Surrogate-model predictions

At the surrogate HSE06 level, the complex formed by substitutional Cu on the Zn site and substitutional Sr on the Zn site in B4 zinc(II) oxide shows a binding energy E_b (E_F at the CBM, positive means attraction) of 0.11 eV.
At the surrogate HSE06 level, N on O's site next to interstitial O in α-quartz SiO2 (P3221) shows a binding energy E_b (N_O^-1 + O_i^-2 -> (N_O-O_i)^-3, positive means attraction) of -1.53 eV.
According to estimated HSE06, Ag on In's site next to interstitial N in bixbyite In2O3 (Ia-3) has a binding energy E_b (neutral defects, positive means attraction) of 3.12 eV.
According to surrogate HSE06, the complex formed by the F interstitial and the Ni interstitial in monoclinic zirconium dioxide has a binding energy E_b (E_F at midgap, positive means attraction) of 0.54 eV.